Surrogate-model predictions

Os(0001) on a Li3PO4(010) substrate; ML-r2SCAN+rVV10 (remark: this method failed a lab check: a work of adhesion's change between two substrates); work of separation W_sep 0.8 J m⁻²